A fitted model's guesses for possibly hypothetical materials (not simulated directly).

1. K2Tl2GeCl4O2 (space group C2/m): ML-r2SCAN+rVV10 E<sub>form</sub> -1.7 eV per atom
2. Pm-3m TbHg(110) on R3m BaTiO3(11-20): ML-r2SCAN+rVV10 with HSE06 band edges (remark: this method failed a lab check; 4f levels left out) electron barrier height 0.2 eV
3. B2 Cs1 In1 N2 (space group P-6m2, no. 187), (10-11) face: ML-PBEsol workfunction 2.6 eV
4. Sb2 Se1 Te2 (space group C2, no. 5): ML-r2SCAN and r2SCAN+rVV10 static dielectric constant 83